Surrogate-model predictions

estimated r²SCAN+rVV10 gives PdCu3(100) [Pm-3m] deposited on MgSe(100) [Fm-3m] (remark: this method failed a lab check: work of separation) a work of separation of 1.2 J/m².

estimated r²SCAN+rVV10 predicts that Pd(111) on ZnF2(100) (rutile structure) (remark: this method has passed no lab check, and failed one on pairs that react) has a work of separation of 0.6 J/m².

estimated r²SCAN+rVV10 gives Sr(111) in contact with YAlO3(100) (orthorhombic perovskite type) (remark: this method failed a lab check: a work of adhesion's change between two substrates) a work of separation of 1.1 J/m².

estimated r²SCAN+rVV10 gives P-6m2 NbN(10-10) on Pm-3m KMnF3(100) (remark: this method failed a lab check: work of separation) a work of separation of 1.5 J/m².

estimated r²SCAN+rVV10 predicts that PdGe(101) [Pnma] deposited on HoRh(110) [Pm-3m] has a work of separation of 2.8 J/m².

estimated r²SCAN+rVV10 predicts that LaScO3(001) [Pnma] deposited on BiInO3(010) [Pna21] has a work of separation of 2.7 J/m².

estimated r²SCAN+rVV10 gives HfGe2(021) [Cmcm] deposited on CuBr(110) [F-43m] (remark: this method failed a lab check: work of separation) a work of separation of 0.7 J/m².

estimated r²SCAN+rVV10 gives PdCoO2(0001) [R-3m] deposited on V3Sb(111) [Pm-3n] a work of separation of 5.1 J/m².

estimated r²SCAN+rVV10 gives Fe2B(211) [I4/mcm] deposited on CoGe2(110) [Cmce] a work of separation of 3.4 J/m².

estimated r²SCAN+rVV10 predicts that R-3m Ba3Nb2O8(0001) on I41/amd YVO4(110) has a work of separation of 0.8 J/m².

estimated r²SCAN+rVV10 gives HfH2(101) [I4/mmm] deposited on Ag(111) [Fm-3m] a work of separation of 1.9 J/m².

estimated r²SCAN+rVV10 gives YAg(100) [Pm-3m] deposited on Cr3C2(001) [Pnma] a work of separation of 3.5 J/m².